Formula  Space group  Method  Remark  Predicted aV (lowest direct gap) [eV]
tetragonal Mg2Na6B13H3BrN17  No. 81  ML-DFT-r2SCAN  -  -4.9
triclinic GaInSr2O5  No. 2  ML-DFT-r2SCAN  -  -4.4
trigonal YCl3  No. 165  ML-DFT-r2SCAN  -  2.5
NaIO4  I41/a  ML-DFT-r2SCAN  -  0.6
orthorhombic RuCa3N3  No. 63  ML-DFT-r2SCAN  -  0.8
rhombohedral CrInN2  No. 166  ML-DFT-r2SCAN  -  -2.6
triclinic SnAg2Ac2GeTe8  No. 2  ML-DFT-r2SCAN  -  2.2
triclinic PbFe3CeK11S13  No. 2  ML-r2SCAN+rVV10  -  0.3
monoclinic IrNa2Cs2O4  No. 12  ML-DFT-r2SCAN  -  0.5
trigonal Pd2AgS3  No. 164  ML-DFT-r2SCAN  -  1.7
orthorhombic Cr2CaO5  No. 59  ML-r2SCAN+U  -  0.3
tetragonal Cu2EuNaF8  No. 97  ML-DFT-r2SCAN  -  0.2
LiAl(BH4)4  P-42m  ML-r2SCAN+rVV10  -  2.0
triclinic C8H8NdTiO9  No. 2  ML-r2SCAN+rVV10  4f levels left out  0.7
triclinic CrInB2O6  No. 2  ML-r2SCAN+U  -  -4.3
trigonal CuCaGeO6  No. 149  ML-r2SCAN+U  -  0.7